* PdGeAs2 (space group Pbcn, No. 60), (100)-oriented surface: ML-r²SCAN surface energy 0.7 J/m²
* C2H3K2O5P (space group P21/c), P and H on each other's sites, charge: 0: ML-r²SCAN energy to exchange two nearby atoms 3.3 eV
* YRh5 on top of O-terminated diamond(110): ML-r²SCAN with HSE06 band edges (remark: this method failed a lab check) electron barrier 3.5 eV
* Ca11Sc6Sb4O30 (space group P-31m, No. 162): ML-HSE06 estimated band gap 5.0 eV
* Sm2Au2Cd (space group P4/mbm, No. 127): ML-r²SCAN+rVV10 energy of formation -0.8 eV per atom
* BaMoO4 (barium molybdate(VI)) (space group P4/nbm, No. 125), O_i center: ML-r²SCAN with HSE06 band edges (remark: further charges may be stable) transition level above valence band (+1/0) 1.3 eV
* Mg8Zn3VSe12 (space group P1, No. 1): ML-r²SCAN+rVV10 shear modulus 18 GPa
* NiPd6In2 (space group P-62m, No. 189): ML-r²SCAN bulk modulus 154 GPa